Task: estimate the ML-r2SCAN with HSE06's shift result for a-SiTiZrOx (Si:Ti:Zr = 65:20:15) (remark: a learned potential made the glass; this method failed a lab check).
Answer: predicted Tauc bandgap E_g 4.78 eV

Task: estimate the ML-r2SCAN with HSE06's shift result for amorphous Sb70Te30 (remark: a learned potential made the glass; this method failed a lab check).
Answer: predicted Tauc bandgap E_g 0.28 eV